1. CsTiNi2BiRu3O12 (P4mm): ML-DFT-HSE06 estimated electronic band gap 1.3 eV